Calculated results with some random noise added

{"compound": "Al2O3", "system": "Pt(i)(+2), θ-phase", "method": "approximate r2SCAN", "kinetic barrier to long-range diffusion (along [0 1 0]) [eV]": 1.2}
{"compound": "zinc-blende CdTe", "system": "diffusing Ag interstitials in charge state +1", "method": "approximate r2SCAN", "energy barrier for diffusion (excluding formation) (in all three dimensions) [eV]": 0.06}
{"compound": "cuprite Cu2O", "system": "+1 state of the interstitial Au atom", "method": "approximate r2SCAN", "remark": "The lowest form's or the saddle's largest moves, in the smaller cell and then in HSE06, add up to over 0.8 Å, so HSE06's value is less sure", "energy barrier for diffusion (excluding formation) (in all three dimensions) [eV]": 0.58}
{"compound": "GaN", "system": "Li_i in the +1 charge state, wurtzite", "method": "approximate r2SCAN", "kinetic barrier to long-range diffusion (along [0 0 1]) [eV]": 1.47}
{"compound": "ZrO2", "system": "N interstitial with charge -3, monoclinic", "method": "approximate r2SCAN", "remark": "The r2SCAN search in 96 sites also met a path whose top is at only about 1.2 eV", "migration barrier (within the (1 0 0) plane) [eV]": 2.15}
{"compound": "ZnTe", "space_group": "F-43m", "system": "Ta migration by the interstitial mechanism, zinc-blende, charge +1, unpaired electrons: 2", "method": "approximate r2SCAN", "remark": "The search reached its limit of time before it had tried every likely hop, so a lower path is likelier than usual", "migration barrier (in all three dimensions) [eV]": 1.44}
{"compound": "SiC", "space_group": "P63mc", "system": "Au migration by the interstitial mechanism, 4H, charge -1", "method": "approximate HSE06", "rate-limiting migration barrier (within the (0 0 1) plane) [eV]": 1.74}
{"compound": "silicon", "system": "La(i)^+3", "method": "approximate r2SCAN", "remark": "At the highest saddle the closed shell isn't the lowest electronic state; If the spin changes on the way, to 2 unpaired electrons, the barrier in r2SCAN could be as low as 0.94 eV; If the spin changes on the way, to 2 unpaired electrons, the barrier in HSE06 could be as low as 1.17 eV", "activation energy for migration (in all three dimensions) [eV]": 0.88}